Estimated by a model fitted to DFT

- bixbyite Sc2O3, As–Ga complex (As_O–Ga_O): ML-DFT-HSE06 (remark: shallow levels aren't counted) Ec − ε(3-/2-) 0.52 eV